ML estimates for possibly hypothetical materials

crystal & method & electron Schottky barrier [eV] \\
\hline
interface between Na(110) and Hf-terminated SrHfO$_3$(010) & ML-r²SCAN+rVV10 with HSE06 band edges & 0.9 \\
interface between Pt(111) and YOF(0001) & ML-r²SCAN+rVV10 with HSE06 band edges & 4.3 \\
interface between Cd(0001) and LaScO$_3$(010) & ML-r²SCAN+rVV10 with HSE06 band edges & 2.6 \\
interface between Pb(001) and TeO$_2$(101) & ML-r²SCAN+rVV10 with HSE06 band edges & 1.4 \\
interface between Ag(111) and rutile-structured SiO$_2$(100) & ML-r²SCAN+rVV10 with HSE06 band edges & 2.1 \\
Pd(001) on CaO(001) (rock salt structure) & ML-r²SCAN+rVV10 with HSE06 band edges & 3.1 \\
interface between Pt$_3$Sn(111) and baddeleyite-structured HfO$_2$(111) & ML-r²SCAN+rVV10 with HSE06 band edges & 2.3 \\
Au(001) on BaO(001) (rock salt structure) & ML-r²SCAN+rVV10 with HSE06 band edges & 2.3 \\
interface between Os(0001) and Mg-terminated KMgF$_3$(001) & ML-r²SCAN+rVV10 with HSE06 band edges & 5.1 \\
Ir(111) on LiYF4(112) (scheelite structure) & ML-r²SCAN+rVV10 with HSE06 band edges & 4.9 \\
interface between Ta(110) and CaMoO$_4$(001) & ML-r²SCAN+rVV10 with HSE06 band edges & 0.6 \\
interface between In(101) and Ta$_3$N$_5$(011) & ML-r²SCAN+rVV10 with HSE06 band edges & 0.0 \\
interface between Pd(111) and Sb$_2$O$_3$(100) & ML-r²SCAN+rVV10 with HSE06 band edges & 1.6 \\
Ga(010) on GeO2(110) (rutile structure) & ML-r²SCAN+rVV10 with HSE06 band edges & 0.6 \\
Au(001) on BP(110) (zinc blende structure) & ML-r²SCAN+rVV10 with HSE06 band edges & 1.3 \\
interface between Na(110) and CaO(001) & ML-r²SCAN+rVV10 with HSE06 band edges & 1.9 \\
interface between Cu(111) and polar orthorhombic hafnia-structured ZrO$_2$(100) & ML-r²SCAN+rVV10 with HSE06 band edges & 1.4 \\
K(110) on Ti-ended CaTiO3(010) (orthorhombic perovskite structure) & ML-r²SCAN+rVV10 with HSE06 band edges & -0.1 \\
Ba(110) on MgAl2O4(001) (spinel structure) & ML-r²SCAN+rVV10 with HSE06 band edges & 1.5 \\
Cu3Au(111) on LaScO3(010) (orthorhombic perovskite structure) & ML-r²SCAN+rVV10 with HSE06 band edges & 3.4 \\
interface between Mo(110) and YF$_3$(010) & ML-r²SCAN+rVV10 with HSE06 band edges & 3.4 \\
interface between Al$_3$Sc(111) and brookite-structured TiO$_2$(110) & ML-r²SCAN+rVV10 with HSE06 band edges & 0.3 \\
interface between TiN(001) and Si$_2$N$_2$O(010) & ML-r²SCAN+rVV10 with HSE06 band edges & 3.7 \\
interface between W(110) and LiYF$_4$(101) & ML-r²SCAN+rVV10 with HSE06 band edges & 3.9 \\